Surrogate-model predictions

With ML-predicted r2SCAN, we obtain for the interstitial Ta atom carrying total charge +3 in MoS2 (bulk 2H) an activation energy for migration of 1.42 eV.
With ML-predicted r2SCAN, we obtain for substitutional Sc on the Zn sublattice diffusing with a Zn vacancy [-1] in ZnS (zinc-blende) a long-range migration barrier of 1.44 eV.
With ML-predicted r2SCAN, we obtain for N_Au bound to a nearest-neighbour Au vacancy in Au (fcc) a diffusion barrier of 0.64 eV.
With surrogate r2SCAN, we obtain for Co atom at an interstitial site [0] in ZrO2 in P42/nmc (tetragonal) a migration barrier of 1.01 eV.
Calculations on Ti-site P with an adjacent Ti vacancy in TiN (rock-salt) with ML-r2SCAN yield a migration energy of 3.5 eV.
With ML-estimated r2SCAN, we obtain for Ru migration by the interstitial mechanism in In2O3 in Ia-3 (bixbyite, charge 0) a migration barrier of 1.62 eV.
With ML-estimated r2SCAN, we obtain for migration of interstitial Mn in HfZrO4 in Pc (ordered ferroelectric, charge +2) a rate-limiting migration barrier of 2.42 eV.
With ML-r2SCAN, we obtain for Ni-site C with an adjacent Ni vacancy in Ni in Fm-3m (fcc) an energy barrier for diffusion (excluding formation) of 1.35 eV.
With ML-predicted r2SCAN, we obtain for interstitially diffusing Fe in the +2 charge state in YOF (rhombohedral) an activation energy for migration of 2.26 eV.
Calculations on W migration by the interstitial mechanism in BeO in P63mc (wurtzite, charge +2) with surrogate r2SCAN yield a hopping barrier for long-range diffusion of 1.81 eV.
Calculations on Ru(i) with charge +3 in ZnSe (zinc-blende) with surrogate r2SCAN yield a migration barrier of 1.23 eV.
Calculations on diffusing B interstitials in the 0 charge state in orthorhombic Si2N2O with ML-predicted r2SCAN yield a migration barrier of 2.06 eV.
Calculations on the +2 state of interstitial Ca in zircon, ZrSiO4 with ML-predicted HSE06 yield a migration barrier of 0.32 eV.
Calculations on interstitial Ru diffusion in SiC in P63mc (4H, charge +3) with ML-predicted r2SCAN yield an activation energy for migration of 2.88 eV.
With surrogate r2SCAN, we obtain for Nb migration by the interstitial mechanism in BAs in F-43m (zinc-blende, charge +2) a hopping barrier for long-range diffusion of 2.9 eV.
With estimated r2SCAN, we obtain for Cl(i) with charge +3 in Al2O3 in R-3c (corundum) a rate-limiting migration barrier of 2.63 eV.
Calculations on interstitial Co with charge 0 in GaAs (zinc-blende) with ML-r2SCAN yield an activation energy for migration of 0.27 eV.
With ML-HSE06, we obtain for Ti on Si moving with a neighbouring V_Si [+1] in Si (diamond-cubic) a migration barrier of 2 eV.
With ML-predicted r2SCAN, we obtain for Ru_i in charge state +2 in Y3Al5O12 (garnet) a migration barrier of 1.27 eV.
Calculations on Co(i) [+1] in GaSb in F-43m (zinc-blende) with ML-r2SCAN yield a hopping barrier for long-range diffusion of 0.51 eV.
With ML-estimated HSE06, we obtain for the interstitial Cr atom carrying total charge +2 in MgO in Fm-3m (rock-salt) a migration barrier of 0.71 eV.
Calculations on the Mn interstitial [0] in SnO (tetragonal) with ML-predicted r2SCAN yield a diffusion barrier of 0.61 eV.
With estimated HSE06, we obtain for As migration by the interstitial mechanism in GeO2 in P42/mnm (rutile, charge +3) a migration barrier of 1.86 eV.
With ML-predicted r2SCAN, we obtain for vacancy-mediated strontium diffusion in Ga2O3 in C2/m (β-phase, on Ga's site, paired with a vacancy of Ga, charge -4) a hopping barrier for long-range diffusion of 2.37 eV.
With ML-HSE06, we obtain for Zr migration by the interstitial mechanism in C in Fd-3m (diamond-cubic, charge +4) a kinetic barrier to long-range diffusion of 2.83 eV.
Calculations on interstitially diffusing Sn in charge state 0 in CaF2 in Fm-3m (fluorite-type) with ML-predicted HSE06 yield a kinetic barrier to long-range diffusion of 0.87 eV.
With ML-predicted r2SCAN, we obtain for interstitially diffusing Cr [+6] in LaAlO3 in R-3c (rhombohedral) a migration enthalpy of 2.73 eV.
With estimated r2SCAN, we obtain for the interstitial Si atom [+4] in CdTe in F-43m (zinc-blende) a migration enthalpy of 1.38 eV.
With ML-estimated r2SCAN, we obtain for mobile interstitial Al in charge state +3 in SrTiO3 in I4/mcm (tetragonal) a rate-limiting migration barrier of 0.8 eV.
Calculations on the interstitial Ta atom [+2] in SiGe, ordered as zinc blende (the real alloy is random) with ML-predicted r2SCAN yield a kinetic barrier to long-range diffusion of 2.22 eV.
With ML-r2SCAN, we obtain for Be on the Ga site paired with a Ga vacancy with charge -4 in GaP in F-43m (zinc-blende) a migration energy of 2.07 eV.
Calculations on Cr in interstitial configuration in charge state +1 in SnO2 in P42/mnm (rutile) with estimated r2SCAN yield a hopping barrier for long-range diffusion of 0.48 eV.